Rough figures, taken from calculations and perturbed at random.

The table lists the approximate r2SCAN migration energy along [0 1 0] for Br diffusing interstitially in ordered crystalline GaInO₄Zn (P2/m, charge state -1) (remark: r2SCAN's barrier changed by -0.40 eV from the smaller supercell to the larger, so it may not be converged in the cell's size; In r2SCAN another form that isn't compact lies up to 0.2 eV below the one that the barrier counts from) as about 1.1 eV.
Going by approximate HSE06, the barrier to long-range migration in three dimensions for As diffusing interstitially in cuprite Cu₂O (Pn3̄m, charge state -1) (remark: The lowest form's or the saddle's largest moves, in the smaller cell and then in HSE06, add up to over 0.8 Å, so HSE06's value is less sure) should be 1.28 eV.
We report the approximate r2SCAN barrier to long-range migration in three dimensions for the Ca–vacancy pair moving on the In sublattice in bixbyite In₂O₃ (Ia3̄, charge state -4) (remark: The guest and the vacancy have formal charges of one sign, so they may repel, and be kept together only by the definition) as 1.72 eV.
With the approximate HSE06 functional, the barrier to long-range migration in three dimensions for Mg diffusing interstitially in zinc-blende InP (F4̄3m, charge state +2) works out to 0.87 eV.
We report the approximate HSE06 migration energy along [0 0 1] for Ti diffusing interstitially in α-quartz GeO₂ (P3₁21, charge state +4) as about 1.43 eV.
The barrier to long-range migration in three dimensions for P diffusing interstitially in corundum Al₂O₃ (R3̄c, charge state +5) (remark: r2SCAN's barrier changed by +0.91 eV from the smaller supercell to the larger, so it may not be converged in the cell's size), according to approximate HSE06, is 3.56 eV.
Turning to As diffusing interstitially in zinc-blende SeZn (F4̄3m, charge state +1), the approximate HSE06 barrier to long-range migration in three dimensions amounts to 0.72 eV.
For Al diffusing interstitially in zinc-blende SeZn (F4̄3m, charge state +3) (remark: In r2SCAN a form with the displaced host atom further from the guest, or the host further rearranged, lies up to 0.2 eV below the lowest compact form), we find the approximate r2SCAN barrier to long-range migration in three dimensions to be about 1.4 eV.
Entry for the Al–vacancy pair moving on the Ga sublattice in zinc-blende GaP (F4̄3m, charge state -3): approximate r2SCAN barrier to long-range migration in three dimensions = 1.94 eV.
For a system consisting of vanadium diffusing interstitially in zinc-blende AsB (F4̄3m, charge state +1, unpaired electrons: 2), the approximate HSE06 barrier to long-range migration in three dimensions is 2.5 eV.
Entry for Be diffusing interstitially in rutile GeO₂ (P4₂/mnm, charge state +2): approximate r2SCAN migration energy along [0 0 1] = 0.81 eV.
If approximate r2SCAN is used for Ta migration by the vacancy mechanism in Ag (Fm-3m, fcc, on Ag's site, paired with a vacancy of Ag) (remark: The lowest form has the vacancy as far from the guest as the definition allows, so they may repel, and be kept together only by the definition), the resulting barrier to long-range migration in three dimensions is 0.9 eV.
